Calculated results with some random noise added

approximate HSE06 predicts that a Be atom occupying a Ga site paired with Sc replacing a Ga atom in alpha-GaN has an energy released by the reaction Be_Ga(-1) + Sc_Ga(0) → Be_Ga–Sc_Ga(-1) of 0.03 eV. approximate HSE06 gives C on O's site next to a vacancy of O in polar orthorhombic HfO2 (remark: the host may rearrange around C_O–v_O(+6); C_O–v_O(+6) may not be converged; the host may rearrange around C_O(+4)) a defect-pair binding energy for C_O(+4) + v_O(+2) → C_O–v_O(+6) of -0.8 eV. approximate HSE06 predicts that a vacant C site paired with F on the C sublattice at nearest-neighbour distance in 4H-SiC has a binding energy (attraction positive) for F_C(+1) + v_C(+1) → F_C–v_C(+2) of 0.89 eV.